ML estimates (not simulated directly):

Calculations on PtEu3 [No. 92] with ML-r2SCAN yield a formation energy from the elements of -0.70 eV per atom.

With ML-r2SCAN, we obtain for the CsAcSe2O8(0001) surface [No. 147] a surface energy of 0.24 J/m².

With ML-r2SCAN, we obtain for the (010) surface of Fe6Ni5Ir [Cmmm] a vacuum work function of 4.61 eV.

With an ML model of a dielectric-dependent hybrid with spin–orbit coupling, we obtain for the AgTaO3/La0.5Y0.5Al0.75Ga0.25O3 heterojunction, (001) orientation, at the in-plane lattice constant of AgTa0.25Sb0.75O3 (remark: this method failed a lab check) a valence band offset of AgTaO3 with respect to La0.5Y0.5Al0.75Ga0.25O3 of 0.80 eV.